ML estimates

When a-(La2O3)0.416(SiO2)0.54(Al2O3)0.044 is calculated with ML-r2SCAN (remark: a learned potential made the glass), the predicted electronic gap counting tail states is 4.44 eV. We ran ML-HSE06 on a-Si0.54Sr0.46O0.786N0.503 (remark: a learned potential made the glass) and found that its predicted electronic gap counting tail states is 3.70 eV. We ran ML-r2SCAN on a-Si0.42Al0.32Ta0.26O1.77N0.133 (remark: a learned potential made the glass) and found that its predicted electronic gap counting tail states is 3.26 eV. We ran ML-r2SCAN on a-Si0.89Sc0.11O1.667N0.185 (remark: a learned potential made the glass) and found that its predicted electronic gap counting tail states is 3.79 eV. We ran ML-r²SCAN+D3 on a-Ge13As18Se31S38 (at.%) (remark: a learned potential made the glass) and found that its predicted gap without tail states is 2.06 eV. When amorphous Si88Sr12 oxynitride with 37% N is calculated with ML-r2SCAN (remark: a learned potential made the glass), the predicted electronic gap counting tail states is 3.42 eV. We ran ML-HSE06 on a-(SiO2)0.836(Al2O3)0.058(TiO2)0.106 (remark: a learned potential made the glass) and found that its predicted electronic gap counting tail states is 4.83 eV. When a-(Sc2O3)0.242(SiO2)0.46(MgO)0.298 is calculated with ML-HSE06 (remark: a learned potential made the glass), the predicted electronic gap counting tail states is 5.46 eV.